Properties predicted by machine learning for real and hypothetical materials (not simulated directly):

Crystal; Symmetry; System; Functional; Remark; Result
Ag2CaSr2; P4/mbm; paired Ca-on-Sr and Sr-on-Ca antisites, charge: 0; ML-r2SCAN; -; defect formation energy E_form of a closely spaced antisite pair 0.06 eV
Mg14SnSe16; I4/mmm; Se vacancy, in the growth that favours it most; ML-r2SCAN+rVV10 with HSE06 band edges; further charges may be stable; defect formation enthalpy with the Fermi energy at midgap 1.08 eV
P2S39Se40Si39; P1; 300 K; ML-r2SCAN+rVV10; -; kL (no isotope scattering) 2.42 W/(m K)
Sr4Ta2O9; P63/m; Ho on Sr's site; ML-r2SCAN with HSE06 band edges; "further charges may be stable; 4f levels left out"; ε(0/-) − Ev 5.29 eV